{"compound": "amorphous Si0.72Al0.28O1.262N0.399", "method": "ML-r²SCAN", "remark": "a learned potential made the glass", "formation energy [eV/atom]": -2.43}
{"compound": "amorphous (Al2O3)0.569(La2O3)0.266(SiO2)0.165", "method": "ML-r²SCAN", "remark": "a learned potential made the glass", "formation energy [eV/atom]": -3.31}
{"compound": "amorphous Si78Al13Y9 oxide", "method": "ML-r²SCAN", "remark": "a learned potential made the glass", "formation energy [eV/atom]": -3.00}
{"compound": "amorphous (La2O3)0.316(SrO)0.461(SiO2)0.224", "method": "ML-r²SCAN", "remark": "a learned potential made the glass", "formation energy [eV/atom]": -3.33}
{"compound": "amorphous Si0.71Sr0.25Y0.04O1.258N0.315", "method": "ML-r²SCAN", "remark": "a learned potential made the glass", "formation energy [eV/atom]": -2.66}
{"compound": "amorphous Sb23Ge17Se36S24", "method": "ML-r2SCAN+D3", "remark": "a learned potential made the glass", "formation energy [eV/atom]": -0.20}
{"compound": "amorphous Si67Al19Sc14 oxide", "method": "ML-r²SCAN", "remark": "a learned potential made the glass", "formation energy [eV/atom]": -3.04}
{"compound": "amorphous As32Sb14Te7Se47 (at.%)", "method": "ML-r2SCAN+D3", "remark": "a learned potential made the glass", "formation energy [eV/atom]": -0.04}
{"compound": "amorphous Si0.37Y0.34Sr0.29O0.835N0.47", "method": "ML-r²SCAN", "remark": "a learned potential made the glass", "formation energy [eV/atom]": -2.61}
{"compound": "amorphous Si0.46Y0.27Sc0.27O1.237N0.329", "method": "ML-r²SCAN", "remark": "a learned potential made the glass", "formation energy [eV/atom]": -2.95}
{"compound": "amorphous Si8Sb28Se61S3 (at.%)", "method": "ML-r2SCAN+D3", "remark": "a learned potential made the glass", "formation energy [eV/atom]": -0.25}
{"compound": "amorphous (Al2O3)0.273(TiO2)0.331(Ta2O5)0.165(SiO2)0.23", "method": "ML-r²SCAN", "remark": "a learned potential made the glass", "formation energy [eV/atom]": -3.00}
{"compound": "amorphous Se41Sr40Al19 oxide", "method": "ML-r²SCAN", "remark": "a learned potential made the glass", "formation energy [eV/atom]": -2.46}
{"compound": "amorphous Ge25As26Te49", "method": "ML-r2SCAN+D3", "remark": "a learned potential made the glass", "formation energy [eV/atom]": 0.09}
{"compound": "amorphous Mg36Y26Ta24Pt14 oxide", "method": "ML-r²SCAN", "remark": "a learned potential made the glass", "formation energy [eV/atom]": -2.94}
{"compound": "amorphous Ge9Si27Sb5S59 (at.%)", "method": "ML-r2SCAN+D3", "remark": "a learned potential made the glass", "formation energy [eV/atom]": -0.47}